Estimated by a model fitted to DFT

Q: What does estimated r2SCAN+rVV10 give for Im-3m Nb(111) on I41/amd Sn(100)?
A: The interface separation energy is 3 J/m².